Machine-learning estimates, not calculations

According to ML-DFT-HSE06, a nearest-neighbor Mn$_{\mathrm{i}}$–Ta$_{\mathrm{Zn}}$ pair in zincblende zinc sulfide (remark: shallow levels aren't counted) has a charge-state transition level (3+/2+) referenced to the VBM of 0.42 eV.
At the ML-predicted DFT-HSE06 level, a nearest-neighbor Re$_{\mathrm{Al}}$–Hf$_{\mathrm{Al}}$ pair in wurtzite aluminum nitride (remark: shallow levels aren't counted) shows a charge-state transition level (3+/2+) referenced to the VBM of 1.53 eV.
According to surrogate DFT-HSE06, a nearest-neighbor F$_{\mathrm{i}}$–Ti$_{\mathrm{Y}}$ pair in cubic yttrium oxide (remark: shallow levels aren't counted) has a charge-state transition level (-/2-) referenced to the VBM of 5.28 eV.
According to ML-estimated DFT-HSE06, B on Zr's site next to Ca on Zr's site in monoclinic ZrO2 [P21/c] (remark: shallow levels aren't counted) has a charge-state transition level (-/3-) referenced to the VBM of 1.89 eV.
At the ML-estimated DFT-HSE06 level, B on Ti's site next to P on Ti's site in anatase TiO2 [I41/amd] (remark: shallow levels aren't counted) shows a charge-state transition level (+/0) referenced to the VBM of 0.88 eV.
According to ML-predicted DFT-HSE06, a nearest-neighbor Cl$_{\mathrm{i}}$–Be$_{\mathrm{i}}$ pair in C (carbon) [Fd$\bar{3}$m, No. 227] (remark: shallow levels aren't counted) has a charge-state transition level (2+/+) referenced to the VBM of 0.78 eV.
At the ML-predicted DFT-HSE06 level, a nearest-neighbor Na$_{\mathrm{Hf}}$–F$_{\mathrm{O}}$ pair in m-hafnium oxide (remark: shallow levels aren't counted) shows a charge-state transition level (0/2-) referenced to the VBM of 1.43 eV.
According to ML-predicted DFT-HSE06, a nearest-neighbor Na$_{\mathrm{Zn}}$–Na$_{\mathrm{Zn}}$ pair in wurtzite zinc oxide (remark: shallow levels aren't counted) has a charge-state transition level (-/2-) referenced to the VBM of 0.49 eV.
According to ML-DFT-HSE06, a nearest-neighbor Se$_{\mathrm{O}}$–Cl$_{\mathrm{O}}$ pair in α-alumina [R$\bar{3}$c, No. 167] (remark: shallow levels aren't counted) has a charge-state transition level (3+/2+) referenced to the VBM of 1.08 eV.
At the ML-estimated DFT-HSE06 level, Be on Si's site next to a vacancy of Si in zinc-blende SiGe [F-43m] (an ordered alloy) (remark: shallow levels aren't counted) shows a charge-state transition level (0/-) referenced to the VBM of 0.29 eV.
According to ML-estimated DFT-HSE06, a nearest-neighbor S$_{\mathrm{O}}$–B$_{\mathrm{Mg}}$ pair in B1 magnesium oxide (remark: shallow levels aren't counted) has a charge-state transition level (0/-) referenced to the VBM of 5.99 eV.
At the ML-predicted DFT-HSE06 level, a nearest-neighbor Zn$_{\mathrm{Si}}$–Ga$_{\mathrm{Si}}$ pair in zincblende silicon carbide (remark: shallow levels aren't counted) shows a charge-state transition level (-/2-) referenced to the VBM of 0.91 eV.